- high-pressure orthorhombic FeP4, phosphorus vacancy, growth conditions most conducive to defect formation: ML-r2SCAN with HSE06 band edges (remark: further charges may be stable) defect formation energy at mid-gap 2.72 eV
- a-Zn0.6Zr0.4O1.4 gate dielectric on GaN: ML-r2SCAN with hybrid band edges (remark: a learned potential made the glass; this method failed a lab check) ΔEc (Zn0.6Zr0.4O1.4 relative to GaN) 0.65 eV
- Ca4Rh2CuZn (10-10) surface (P-6m2, No. 187): ML-r2SCAN+rVV10 surface energy 0.74 J m⁻²
- MgZn3O4 (Pmn21, No. 31), sodium substitutional on magnesium, growth conditions most conducive to defect formation: ML-r2SCAN with HSE06 band edges (remark: further charges may be stable) defect formation energy at mid-gap 1.22 eV
- Mn2Cd6Te4Se5 (I-42d, No. 122): ML-r2SCAN+rVV10 (remark: without LO-TO splitting) highest optical phonon frequency at Γ 223 cm⁻¹
- MgTaO3 (01-12) surface (R-3c, No. 167): ML-GGA-PBEsol surface energy 1.19 J m⁻²
- Ti4MgV5 (P4/m), (121) surface: an ML model of the study of adsorption in HSE06 (starting from r2SCAN+rVV10's structures) adsorption energy E_ads of O at the HSE06 level -3.18 eV
- I in Ag at 450 K: ML-r²SCAN grain boundary segregation free energy -0.67 eV